Q: What does ML-r2SCAN with HSE06's shift give for a-Hf17.1Zr8.4Ta6.8O67.8 (remark: a learned potential made the glass; this method failed a lab check)?
A: The predicted Tauc gap is 4.95 eV.

Task: estimate the ML-r2SCAN+rVV10 result for monoclinic Be2B24C [C2].
Answer: formation energy -0.06 eV/atom